Rough figures, taken from calculations and perturbed at random

crystal & symmetry & case & method & remark & result \\
\hline
baddeleyite-type HfO$_2$ & - & aluminum–fluorine defect pair (Al$_{Hf}$–F$_{O}$) & approximate DFT-HSE06 & - & E$_b$ (isolated defects minus complex) for neutral pair from neutral constituents 4.97 eV \\
alpha-quartz GeO$_2$ & P3$_1$21 & nitrogen–yttrium defect pair (N$_{O}$–Y$_{Ge}$) & approximate DFT-HSE06 & N_O–Y_Ge can rearrange into a lower defect; the host may rearrange around N_O–Y_Ge(+1); Y_Ge can rearrange into a lower defect & E$_b$ (isolated defects minus complex) for N$_{O}^{+1}$ + Y$_{Ge}^{0}$ ⇌ (N$_{O}$-Y$_{Ge}$)$^{+1}$ 2.71 eV \\
monoclinic ZrO2 & P21/c & Ga on Zr's site next to Mg on Zr's site & approximate DFT-HSE06 & the host may rearrange around Ga_Zr–Mg_Zr(-1) & E$_b$ (isolated defects minus complex) for Ga$_{Zr}^{-1}$ + Mg$_{Zr}^{0}$ ⇌ (Ga$_{Zr}$-Mg$_{Zr}$)$^{-1}$ 0.85 eV \\
tetragonal SrTiO$_3$ & I4/mcm & fluorine–vacancy defect pair (F$_{O}$–V$_{Sr}$) & approximate DFT-HSE06 & sensitive to the host's soft mode; the perfect host can distort, which the reference lacks; the host may rearrange around F_O–v_Sr(+2); a lower state of F_O–v_Sr(+2) may be missing; the host may rearrange around v_Sr(0) & E$_b$ (isolated defects minus complex) for F$_{O}^{+1}$ + V$_{Sr}^{0}$ + h⁺ ⇌ (F$_{O}$-V$_{Sr}$)$^{+2}$ 0.47 eV \\
beta-Ga$_2$O$_3$ & - & magnesium–zinc defect pair (Mg$_{Ga}$–Zn$_{Ga}$) & approximate DFT-HSE06 & - & E$_b$ (isolated defects minus complex) for neutral pair from neutral constituents 0.83 eV \\
HfZrO$_4$ & Pc & vacancy–hydrogen defect pair (V$_{Zr}$–H$_{i}$), alloy in an ordered configuration & approximate DFT-HSE06 & the host may rearrange around v_Zr–H_i(+2); a lower state of v_Zr–H_i(+2) may be missing; v_Zr(0) can rearrange into a lower defect; the host may rearrange around v_Zr(0); v_Zr can rearrange into a lower defect & E$_b$ (isolated defects minus complex) for V$_{Zr}^{0}$ + H$_{i}^{+1}$ + h⁺ ⇌ (V$_{Zr}$-H$_{i}$)$^{+2}$ 1.73 eV \\
tetragonal rutile SnO$_2$ & - & tantalum–vacancy defect pair (Ta$_{Sn}$–V$_{Sn}$) & approximate DFT-HSE06 & Ta_Sn–v_Sn(+2) can rearrange into a lower defect; the host may rearrange around Ta_Sn–v_Sn(+2); a lower state of Ta_Sn–v_Sn(+2) may be missing; Ta_Sn–v_Sn can rearrange into a lower defect; v_Sn(0) can rearrange into a lower defect; the host may rearrange around v_Sn(0); v_Sn can rearrange into a lower defect & E$_b$ (isolated defects minus complex) for Ta$_{Sn}^{+1}$ + V$_{Sn}^{0}$ + h⁺ ⇌ (Ta$_{Sn}$-V$_{Sn}$)$^{+2}$ 2.84 eV \\
zinc-blende CdTe & F-43m & Ag on Cd's site next to Na on Cd's site & approximate DFT-HSE06 & - & E$_b$ (isolated defects minus complex) for Fermi level at the conduction band minimum -0.34 eV \\